Estimates, from a fitted model

# ML-estimated band gap [electronvolts]; ML-estimated enthalpy of formation [eV/atom]; ML-estimated Debye temperature [K]; ML-estimated Young's modulus [GPa]; ML-estimated atomic volume [Å³]
In0.97Ga0.03P0.56Sb0.44, 0.57 -0.23 240 68 29
BaNbClO2, 1.45 -2.80 310 116 17.7
BiFe0.99Ni0.01O3, 2.26 -1.47 310 108 12.9
Cs6I4Se, 3.92 -1.65 120 16.8 48
Cu2HgO4Sn, 1.34 -0.98 270 76 14.0
Cs2Si3HgTe8, 1.43 -0.49 130 21.1 37
K2LiIn0.6Ga0.4As2, 1.14 -0.66 250 45.1 26
Ca2MnMoO6, 1.48 -2.67 500 156 11.9
Ag2BaCaP2, 1.11 -0.81 280 95 23
BiOBr0.9I0.1, 2.29 -1.16 160 54 21
Cs0.12Rb1.88CuCl2Br2, 1.84 -1.56 140 17.9 31
Zn0.91Hg0.09Te, 1.79 -0.55 210 59 28
trigonal O6SrTeZr (P312, no. 149), 4.02 -2.62 400 125 14.5
Co2.32Ni0.68O4, 1.31 -1.34 470 177 9.4
AlCuEu2Te4, 1.35 -1.16 180 47.4 30
BiCa2PS6, 2.24 -1.17 250 49.9 23
AgAlF0.2P1.8Se6, 2.22 -0.43 190 37.5 24
Bi2Te2.25Se0.75, 0.24 -0.19 170 48.3 33
AgZn0.15Mg1.85AlTe4, 2.42 -0.72 190 40.7 31
CeCuS3Sr, 1.89 -1.95 280 78 23
Ni0.05Sc0.95TlS2, 1.40 -1.51 250 73 23
Nd2Mo1.64Pt0.36O7, 0.96 -2.79 420 160 13.2
P2S0.06Se2.94, 2.36 -0.13 180 29.0 25
Cs0.95K0.05ZnPO4, 6.25 -2.47 290 48.0 16.9